All results below come from a machine-learned surrogate that estimates what the named method would give; none is a calculation or measurement. Some random noise has been added.

Method: ML-predicted HSE06; property: defect binding energy (pair and separate parts all uncharged, positive means bound); structure: Ge with an interstitial Cu atom sitting right next to substitutional Hf; value: 0.66 eV.
Note on an extra Mo atom between lattice sites paired with Na substituting for Al at nearest-neighbour distance in rhombohedral LaAlO3: pair dissociation energy (energy needed to split the neutral pair into isolated neutral defects) with ML-predicted HSE06 is 5.0 eV.
Entry for BN (F-43m) with the P_B substitutional defect sitting right next to Pt substituting for B: ML-predicted HSE06 neutral complex binding energy = 1.0 eV.
If ML-predicted r2SCAN+rVV10 is used for W(110) on Pd2Si(11-21) (Fe2P structure) with P at a coverage of 1/4 ML trapped beneath the film (remark: this method has passed no lab check, and failed one on pairs that react), the resulting relaxed work of adhesion is 2.5 J/m².
Entry for an overlayer of Mo(110) on TaN(001) (rock salt structure) with O at an areal density of 11.4 nm^-2 at the buried interface (remark: this method has passed no lab check, and failed one on pairs that react): ML-predicted r2SCAN+rVV10 relaxed separation work = 1.83 J/m².
If ML-predicted HSE06 is used for the nearest-neighbour configuration of the Sr-on-Si substitution and one Zr atom in an interstitial position in SiGe, ordered as zinc blende (the real alloy is random) (remark: all defects neutral), the resulting pair binding energy is about 3.07 eV.
Our ML-predicted HSE06 estimate of the defect-pair binding energy for the first-neighbour pair formed by one Re atom in place of a host Si atom and an extra O atom between lattice sites in silicon (remark: all defects neutral) is 0.6 eV.
Next is a layer of Ru(0001) on a substrate of LaAlO3(10-10) (rhombohedral perovskite structure) with Mn at 0.17 monolayer coverage sandwiched between them (remark: this method failed a lab check: a work of adhesion's change between two substrates), where ML-predicted r2SCAN+rVV10 puts the relaxed separation energy per unit area at 2.0 J/m².
Estimated interfacial segregation energy (energy at the preferred interface site, taking the semiconductor interior as zero) for an extra Pt atom between lattice sites placed at the Ru-on-Si(111) interface (remark: an idealized interface) (ML-predicted r2SCAN): -1.7 eV.
For the Cu(111)/Sr-ended orthorhombic perovskite-type SrZrO3(101) interface after the addition of Mg at an areal density of 13.4 nm^-2 (remark: not checked against measurements), ML-predicted r2SCAN gives the work of separation as about 1.2 J/m².
Next is the first-neighbour pair formed by Sc occupying one Si site and a single Re atom replacing Si in Si2N2O (Cmc21) (remark: all defects neutral), where ML-predicted HSE06 puts the binding energy at 2.0 eV.
Result for the Mo interstitial at the Nb3In/Si(111) interface (remark: an idealized interface), ML-predicted r2SCAN level, dopant segregation energy (best interface site relative to the semiconductor interior, negative if the interface is preferred): -2.6 eV.
With the ML-predicted r2SCAN functional, the segregation energy per atom (most stable interface position minus a position inside the semiconductor) for Al on the Ge sublattice at the interface that Ge(111) forms with PdGe (MnP type) (remark: an idealized interface) works out to -1.01 eV.
Entry for the Cu(111)/TiN(110) (rock salt structure) interface after the addition of N at 0.17 monolayer coverage (remark: this method has passed no lab check, and failed one on pairs that react): ML-predicted r2SCAN+rVV10 relaxed separation work = about 2.4 J/m2.
The binding energy (drop in energy from two distant neutral defects to one neutral pair) obtained with ML-predicted HSE06 for a pair of adjacent defects in Ge comprising Zr occupying one Ge site and one Ta atom in an interstitial position is 1.9 eV.
With the ML-predicted r2SCAN functional, the work of adhesion (energy per area to part the interface into relaxed surfaces, leaving the impurity where the energy is lower) for an overlayer of Al3Sc(111) on Sn-ended Zr2SnC(0001) (211 MAX structure) with 8.6 atoms of P per square nanometre at the buried interface (remark: not checked against measurements) works out to 0.7 J/m2.
For Co(0001) on zircon-type ZrSiO4(100) with 7.6e14 atoms/cm² of Mg between them (remark: this method failed a lab check: a work of adhesion's change between two substrates), ML-predicted r2SCAN+rVV10 gives the work of separation as 0.9 J/m².
For reference, the ML-predicted HSE06 neutral binding energy (referenced to the two isolated neutral defects, positive if pairing is favoured) for interstitial Li paired with the O interstitial at nearest-neighbour distance in rutile GeO2 is 2.0 eV.
